{"compound": "LuY₃O₆", "space_group": "P2/c", "method": "ML-r2SCAN", "volume [Å³/atom]": 14.1}
{"compound": "Mo12RhGe3", "space_group": "Pmmm", "method": "ML-r2SCAN", "volume [Å³/atom]": 15.1}
{"compound": "LuIn₃O₆", "space_group": "P1", "method": "ML-r2SCAN+U", "volume [Å³/atom]": 13.1}
{"compound": "Sr₂Mg₂Ta₃Mn₂Ni₂Bi₅Te₂", "space_group": "I-4m2", "method": "ML-r2SCAN", "volume [Å³/atom]": 24.5}
{"compound": "ScNb2O6Cl", "space_group": "Pnma", "method": "ML-r2SCAN", "volume [Å³/atom]": 14.9}
{"compound": "Ce₄V₂O", "space_group": "I4/mmm", "method": "ML-r2SCAN+rVV10", "volume [Å³/atom]": 21.3}
{"compound": "CaNi₅Si₂", "space_group": "Immm", "method": "ML-r2SCAN", "volume [Å³/atom]": 13.2}
{"compound": "La₆CoRh₂Pd", "space_group": "R3", "method": "ML-r2SCAN", "volume [Å³/atom]": 29.2}
{"compound": "NaLaAlTcO₆", "space_group": "P2₁/m", "method": "ML-r2SCAN+U", "volume [Å³/atom]": 11.2}
{"compound": "Ag6InSn8I24", "space_group": "C2", "method": "ML-HSEsol", "volume [Å³/atom]": 37.9}
{"compound": "Sc₃Ti₁₃PtN₁₈", "space_group": "Pm", "method": "ML-r2SCAN", "volume [Å³/atom]": 10.02}
{"compound": "Ca₂GaBi", "space_group": "P4/mmm", "method": "ML-r2SCAN", "volume [Å³/atom]": 27.9}